{"formula": "Rb3AsTe3", "sg": "P-1", "xc": "ML-r2SCAN+rVV10 shifted to the HSE06 gap", "refractive index at 589 nm": 2.7}
{"formula": "Al2CdHfO6", "sg": "R3", "xc": "ML-r2SCAN shifted to the HSE06 gap+SOC", "refractive index at 589 nm": 2.0}
{"formula": "AgRbTe", "sg": "#12", "xc": "ML-r2SCAN+rVV10 shifted to the HSE06 gap", "refractive index at 589 nm": 2.7}
{"formula": "AgCd₃Cs₂F₉", "sg": "#5", "xc": "ML-r2SCAN shifted to the HSE06 gap", "refractive index at 589 nm": 1.6}
{"formula": "RbNiPaS3", "sg": "Cmcm", "xc": "ML-r2SCAN shifted to the HSE06 gap", "refractive index at 589 nm": 3.5}
{"formula": "ThBa₂Si₈O₂₀", "sg": "#97", "xc": "ML-r2SCAN shifted to the HSE06 gap", "refractive index at 589 nm": 1.6}
{"formula": "TaC₂O₆", "sg": "#55", "xc": "ML-r2SCAN+rVV10 shifted to the HSE06 gap", "refractive index at 589 nm": 1.8}
{"formula": "NaLiZrS3", "sg": "Pnma", "xc": "ML-r2SCAN shifted to the HSE06 gap", "refractive index at 589 nm": 2.7}